According to ML-r2SCAN+rVV10, K3LiNp2Te6 (C2/m) has a hole mass of 4 m_e.